Surrogate-model predictions

1. bcc Mo(110)/orthorhombic CoGe₂(111) interface: estimated r²SCAN+rVV10 ideal work of separation (W_sep) 3.61 J m-2
2. Pm-3m HfRu(110) on P42/mnm TiO2(100): estimated r²SCAN+rVV10 (remark: this method failed a lab check: work of separation) ideal work of separation (W_sep) 2.12 J m-2
3. trigonal Co₂AlSi₂(011̄1)/tetragonal TaAs(103) interface: estimated r²SCAN+rVV10 ideal work of separation (W_sep) 1.86 J m-2
4. rhombohedral Ti₂O₃(011̄2)/body-centered tetragonal In(110) interface: estimated r²SCAN+rVV10 ideal work of separation (W_sep) 0.79 J m-2